Estimates, from a fitted model

Table. ML-estimated energy gap [electron-volts].
CsGdMgS$_{3}$ [Cmcm] 3.92
K$_{2}$Si$_{0.15}$C$_{0.85}$N$_{2}$ 3.94
Cl$_{5}$Hg$_{7}$InTe$_{6}$ 2.07
Rb$_{2}$SiCu$_{2}$S$_{3.6}$Se$_{0.4}$ 2.89
MnNd$_{2}$NiO$_{6}$ 1.47
Nd$_{3}$In$_{0.99}$Ga$_{0.01}$S$_{6}$ 1.95
Bi$_{2}$Te$_{1.8}$S$_{0.2}$Se 0.28
I$_{4}$Mo$_{6}$Na$_{6}$O$_{31}$ 3.39
Zn2Ga3RhO8 [R-3m] 2.93
Cd$_{2}$Ga$_{4}$Mn$_{2}$O$_{15}$P$_{2}$ 3.76
Y$_{0.5}$Nd$_{1.5}$O$_{3}$ 4.85
Si$_{0.88}$Sn$_{0.12}$ 0.87
Sc2GeSe5 1.24
Sb2Se2.7S0.3 1.17
FHfN 3.33
Cu$_{1.85}$Ag$_{0.15}$Cr$_{3}$TiS$_{8}$ 0.56
Gd$_{0.85}$Nd$_{0.15}$H$_{2}$TaO$_{5}$ 4.80
LaS$_{3}$Y [Pnma] 2.32
Cs$_{3}$IS$_{11}$Ta$_{2}$ 2.08
Ge$_{0.9}$Sn$_{0.1}$S 1.51
Bi$_{2}$I$_{2}$O$_{11}$Te 3.16
ZnGe$_{0.97}$Si$_{0.03}$As$_{2}$ [I-42d] 1.18
Ba$_{1.6}$Pb$_{0.4}$WO$_{5}$ 3.33
Bi$_{0.97}$Y$_{0.03}$BeO$_{3}$ 2.42
Ca5B2.56Au0.44O9F 4.35
As$_{2}$Cd$_{2}$Mg 0.64
Sr$_{2}$Ca$_{0.2}$Ba$_{0.8}$O$_{2}$Cl$_{2}$ 5.39
FeNaO$_{8}$S$_{2}$ 2.55
Cu1.6Mn0.25ZnSn0.98Se4 1.14
B$_{3}$O$_{7}$RbSi 7.32
Sn$_{0.001}$Pb$_{0.57}$Se$_{1.429}$ 0.83
As$_{2}$In$_{3}$NaSe$_{2}$ 1.22